According to ML-r2SCAN+rVV10, the (010) surface of LiC6O4N6H4 in P21/c has an ionization energy of 6.5 eV.

At the ML-r2SCAN+U level, Mn3In3SnAsO12 in R3 shows a modulus of rigidity of 67 GPa.

According to ML-DFT-r2SCAN, amorphous Ti86S14 oxide (remark: a learned potential made the glass) has a static dielectric constant of 25.

According to ML-DFT-r2SCAN, monoclinic Sn4Mn2Zr3 in No. 12 has an estimated E_gap of 0.0 eV.

At the ML-r2SCAN+rVV10 with HSE06 band edges level, Ta3N5 (011) covered by Ru (0001) shows a Schottky barrier height for electrons of 0.3 eV.

According to ML-r2SCAN with HSE06's shift, amorphous HfO2-ZrO2-Y2O3-TiO2 (33.3 mol% ZrO2, 14.9 mol% Y2O3 and 12.6 mol% TiO2, balance HfO2) (remark: a learned potential made the glass; this method failed a lab check) has an estimated Tauc-plot optical bandgap of 4.5 eV.

According to ML-r2SCAN+U, monoclinic MnSn2B2O6 in No. 12 has an effective hole mass of 2.7 m_0.

According to ML-DFT-r2SCAN, the point defect Vac_Cu[0] in cubic CuSi2 in No. 225 (copper chemical potential at its upper limit) has a formation energy E_f of 0.5 eV.

At the ML-DFT-r2SCAN level, cubic W3Pd9Cu3TaLa12 in No. 217 shows an estimated E_gap of 0.0 eV.

According to ML-DFT-r2SCAN, the (117) orthorhombic ScAu2Tb surface in No. 38 has a surface energy of 1.2 J m⁻².

At the ML-r2SCAN+rVV10 level, the sodium–sulfur anti-site defect pair in orthorhombic Sn3Na8CS12 in No. 17 (charge: 0) shows an energy cost of swapping two nearby atoms of 2.4 eV.

According to ML-DFT-r2SCAN, tetragonal Pt2Na4O in No. 139 has a ΔHf of -0.6 eV per atom.

According to ML-DFT-PBEsol, orthorhombic MoFe12Mn3 in No. 63 has an electrical resistivity at 300 K of 45 μΩ·cm.

At the ML-DFT-r2SCAN level, tetragonal SnY2S in No. 141 shows a ΔHf of -1.6 eV per atom.

According to ML-DFT-r2SCAN, triclinic AlPOS3 in No. 1 has a ΔHf of -1.2 eV per atom.

According to ML-r2SCAN+rVV10, orthorhombic C16H16BrNO2 in No. 46 has a CBM effective mass of 7 m_0.

At the ML-r2SCAN+rVV10 level, I4/mmm WSi2 (001) on top of R-3m CuFeO2 (01-12) (remark: this method failed a lab check) shows a work of interfacial separation of 2.3 J m⁻².

According to ML-DFT-r2SCAN, orthorhombic Mo6V5Nb in No. 71 has a ΔHf of -0.1 eV per atom.

According to ML-DFT-r2SCAN, rhombohedral Pd5Li6As in No. 160 has a ΔHf of -0.5 eV per atom.

At the ML-DFT-r2SCAN level, a film of Co3Nb on a-HfSiO4, with 2 O/nm² at the interface (remark: a learned potential made the glass; this method failed a lab check) shows an effective work function of 4.5 eV.

According to ML-DFT-r2SCAN, a film of CoAl on a-SiO2 (remark: a learned potential made the glass; this method failed a lab check) has an effective work function of 4.0 eV.

According to ML-r2SCAN and HSE06, triclinic Nd4Na12C12S9O27 in No. 2 has a high-frequency relative permittivity of 2.8.

At the ML-r2SCAN with hybrid band edges level, amorphous Al0.5Si0.5Te0.7N0.7 on Si (remark: a learned potential made the glass; this method failed a lab check) shows a conduction-band offset ΔEc (barrier for electrons) of 1.2 eV.

At the ML model of the study of a defect (r2SCAN+rVV10, against HSE06's band edges) level, the point defect Sn_Bi in tetragonal CoBiC3O3 in No. 141 (remark: further charges may be stable) shows an E_form (mid-gap Fermi level, growth conditions favoring the defect) of 1.2 eV.

According to ML-DFT-r2SCAN, orthorhombic AlAg2LaS4 in No. 23 has a K0 of 62 GPa.

At the ML-DFT-r2SCAN level, Sr4AgTa3O12 in Im-3m shows a K0 of 147 GPa.

According to ML-DFT-r2SCAN, the (110) cubic OsWTa2 surface in No. 225 has a work function Φ of 4.8 eV.

According to ML-r2SCAN with HSE06 band edges, the Pt2Sn3/c-BN (001) contact (remark: this method failed a lab check) has a Schottky barrier height for electrons of 3.3 eV.

According to ML-r2SCAN+rVV10, orthorhombic Hg2Te5 in No. 51 has an estimated E_gap of 0.0 eV.

According to ML-DFT-r2SCAN, Sr dissolved in Cu at 450 K has a free energy change per solute atom on segregation from the bulk to grain boundaries of -2.0 eV.

According to ML-DFT-r2SCAN, tetragonal Ti4Al3Cs3SiO16 in No. 111 has a K0 of 58 GPa.

According to ML-r2SCAN+U, ZnMn2Rh2O8 in Imm2 has a K0 of 165 GPa.